monoclinic HgCu$_{2}$O$_{2}$ [C2/c]
functional: ML-HSE06
high-frequency dielectric constant ε$_{∞}$: 6.0

orthorhombic BaYb$_{2}$O$_{4}$ [Pnma]
functional: ML-HSE06
high-frequency dielectric constant ε$_{∞}$: 3.8

monoclinic LiRaB$_{3}$S$_{6}$ [Cc]
functional: ML-r²SCAN
high-frequency dielectric constant ε$_{∞}$: 3.9

rhombohedral SrBe$_{6}$ON$_{4}$ [R3]
functional: ML-r²SCAN
high-frequency dielectric constant ε$_{∞}$: 4.2

triclinic Rb$_{2}$LaSmO$_{4}$ [P1]
functional: ML-PBEsol+U
high-frequency dielectric constant ε$_{∞}$: 3.8

rhombohedral Ca$_{3}$FeCoO$_{6}$ [R-3c]
functional: ML-HSE06, on the structure from r2SCAN
high-frequency dielectric constant ε$_{∞}$: 4.4

monoclinic AgCuF$_{3}$ [P2$_{1}$/c]
functional: ML-HSE06
high-frequency dielectric constant ε$_{∞}$: 2.9

tetragonal CdZnGa$_{4}$Se$_{4}$S$_{4}$ [P-42m]
functional: ML-HSE06
high-frequency dielectric constant ε$_{∞}$: 5.9